Surrogate-model predictions

| Crystal | Functional | Remark | Work of separation [J m⁻²] |
|---|---|---|---|
| CrB-type NiB (110) on top of hexagonal Zr₅Si₃ (101̄0) | ML-r²SCAN+rVV10 | - | 3.97 |
| face-centered cubic Au (111) on top of orthorhombic CuSbS₂ (100) | ML-r²SCAN+rVV10 | this method failed a lab check: work of separation | 1.01 |
| α-Ta (100) on top of scheelite HfGeO₄ (001) | ML-r²SCAN+rVV10 | this method failed a lab check: work of separation | 2.87 |
| hexagonal YCu₅ (0001) on top of antifluorite Rh₂P (111) | ML-r²SCAN+rVV10 | - | 3.02 |
| Pm-3m NbO(100) on P4/mbm V3B2(100) | ML-r²SCAN+rVV10 | - | 5.37 |
| P63/mmc AuSn(10-11) on C2/m Ni3Sn4(100) | ML-r²SCAN+rVV10 | - | 2.2 |
| orthorhombic Ag₃Sn (100) on top of α-Th (111) | ML-r²SCAN+rVV10 | - | 2.32 |
| α-W (110) on top of cubic Cu₃Au (111) | ML-r²SCAN+rVV10 | - | 4 |
| Fm-3m Cu(100) on P-62m TaN(11-20) | ML-r²SCAN+rVV10 | - | 2.3 |
| orthorhombic InI (001) on top of cubic C (111) | ML-r²SCAN+rVV10 | - | 1.3 |
| CsCl-type HoRh (111) on top of cubic Laves phase YRh₂ (111) | ML-r²SCAN+rVV10 | - | 3.5 |
| Fm-3m Cu(100) on P63/mmc WSe2(0001) | ML-r²SCAN+rVV10 | this method failed a lab check: work of separation | 0.94 |
| NaCl-type HgPo (110) on top of cubic Nb₃Pt (110) | ML-r²SCAN+rVV10 | - | 2.88 |
| Fe2P-type Pd₂Si (112̄1) on top of tetragonal FeF₂ (101) | ML-r²SCAN+rVV10 | this method failed a lab check: work of separation | 0.98 |
| Cmcm ScGe(001) on I41/amd YSi2(101) | ML-r²SCAN+rVV10 | - | 1.67 |
| cubic In₂O₃ (100) on top of B1 NaI (100) | ML-r²SCAN+rVV10 | - | 0.97 |
| TaN (112̄0) [P6̄2m] on top of cubic ScSb (100) | ML-r²SCAN+rVV10 | - | 1.26 |
| hexagonal Co (101̄0) on top of monoclinic PaOBr₃ (101̄) | ML-r²SCAN+rVV10 | this method failed a lab check: work of separation | 0.65 |
| AlB2-type ThNi₂ (101̄0) on top of cubic Ba₃SnO (111) | ML-r²SCAN+rVV10 | - | 2.25 |
| rhombohedral RbDyS₂ (0001) on top of orthorhombic BaZnOS (011) | ML-r²SCAN+rVV10 | - | 0.7 |
| trigonal TiSe₂ (0001) on top of orthorhombic TlF (100) | ML-r²SCAN+rVV10 | this method failed a lab check: work of separation | 0.31 |
| monoclinic InNbO₄ (110) on top of cubic PbS (110) | ML-r²SCAN+rVV10 | - | 0.71 |
| B2 TlCl (100) on top of tetragonal InGaP₂ (112) [zincblende (110)] | ML-r²SCAN+rVV10 | - | 0.42 |
| Immm K2PtS2(001) on P63mc CuI(10-10) | ML-r²SCAN+rVV10 | - | 0.37 |
| Pnma Pt3Ge2(100) on Pm-3m NdHg(110) | ML-r²SCAN+rVV10 | - | 3.11 |
| hexagonal Ru (101̄0) on top of rhombohedral InF₃ (101̄4) | ML-r²SCAN+rVV10 | this method failed a lab check: work of separation | 1.47 |
| cubic BaNbO₃ (100) on top of L-Mg₂NF (001) | ML-r²SCAN+rVV10 | this method failed a lab check: work of separation | 3.08 |
| body-centered cubic Li (110) on top of monoclinic YTaO₄ (111̄) | ML-r²SCAN+rVV10 | this method failed a lab check: work of separation | 1.2 |
| trigonal TiS₂ (0001) on top of TiO₂ (110) [P4₂/mnm] | ML-r²SCAN+rVV10 | - | 0.26 |
| hexagonal WC (101̄0) on top of CsCl-type HoMg (100) | ML-r²SCAN+rVV10 | - | 3.87 |
| hexagonal Cd (101̄1) on top of tetragonal FePd (101) | ML-r²SCAN+rVV10 | - | 2.46 |
| I41/amd TiO2(101) on P21/m ZrS3(001) | ML-r²SCAN+rVV10 | - | 0.26 |